{"compound": "a-Ge11Se27Te62", "method": "ML-r2SCAN+rVV10", "remark": "a learned potential made the glass", "density [g/cc]": 5.23}
{"compound": "amorphous Ni84Zn16", "method": "ML-r2SCAN", "remark": "a learned potential made the glass", "density [g/cc]": 8.89}
{"compound": "a-Al71Co23N6", "method": "ML-r2SCAN", "remark": "a learned potential made the glass", "density [g/cc]": 4.06}
{"compound": "amorphous Cu38Si34P28 oxide", "method": "ML-r2SCAN+rVV10", "remark": "a learned potential made the glass", "density [g/cc]": 3.13}
{"compound": "amorphous B23Mo63Zr14 alloy", "method": "ML-r2SCAN", "remark": "a learned potential made the glass", "density [g/cc]": 8.56}
{"compound": "a-As60S3Si37", "method": "ML-r2SCAN+rVV10", "remark": "a learned potential made the glass", "density [g/cc]": 3.94}
{"compound": "a-Bi0.58Zn0.33Ga0.09O1.335", "method": "ML-r2SCAN+rVV10", "remark": "a learned potential made the glass", "density [g/cc]": 7.57}
{"compound": "a-As40Si6Te54", "method": "ML-r2SCAN+rVV10", "remark": "a learned potential made the glass", "density [g/cc]": 5.17}
{"compound": "a-Ti0.53Ta0.3Pb0.09Si0.08O2.06", "method": "ML-r2SCAN+rVV10", "remark": "a learned potential made the glass", "density [g/cc]": 5.62}
{"compound": "amorphous Zr41Ta40Co19 oxide", "method": "ML-r2SCAN+rVV10", "remark": "a learned potential made the glass", "density [g/cc]": 6.65}
{"compound": "a-Si0.4Y0.35Al0.25OxNy (N/(N+O) = 0.5)", "method": "ML-r2SCAN+rVV10", "remark": "a learned potential made the glass", "density [g/cc]": 3.88}
{"compound": "a-Zr0.59Ba0.41O1.59", "method": "ML-r2SCAN+rVV10", "remark": "a learned potential made the glass", "density [g/cc]": 5.29}
{"compound": "a-La0.77Y0.23O1.5", "method": "ML-r2SCAN+rVV10", "remark": "a learned potential made the glass", "density [g/cc]": 5.96}
{"compound": "a-In0.5Ga0.39Al0.11O1.5", "method": "ML-r2SCAN+rVV10", "remark": "a learned potential made the glass", "density [g/cc]": 5.92}
{"compound": "amorphous Ca14Ni56Ta30 alloy", "method": "ML-r2SCAN", "remark": "a learned potential made the glass", "density [g/cc]": 9.81}
{"compound": "amorphous Mo57Si18Ta16Al9", "method": "ML-r2SCAN", "remark": "a learned potential made the glass", "density [g/cc]": 9.61}